Rough figures, taken from calculations and perturbed at random

## Si-I, substitutional S on the Si site next to an extra C atom between lattice sites
approximate HSE06 results
remark: S_Si–C_i(0) can rearrange into a lower defect; S_Si–C_i(0) has rearranged away from the named sites; S_Si–C_i can rearrange into a lower defect
neutral complex dissociation energy: 2.43 eV

## alpha-Al2O3 (R-3c), Mg replacing an Al atom next to a Zn atom occupying an Al site
approximate HSE06 results
energy gain upon Mg_Al(0) + Zn_Al(0) → Mg_Al–Zn_Al(0): 0.29 eV

## HfSiO4 (I41/amd), H on interstitial sites in the +1 charge state, zircon-type
approximate r2SCAN results
activation energy for migration (along [0 0 1]): 0.02 eV

## rutile SnO2, nearest-neighbor pair of a missing O atom and Al in place of one Sn atom
approximate HSE06 results
association energy for Al_Sn(-1) + v_O(+2) → Al_Sn–v_O(+1): 0.98 eV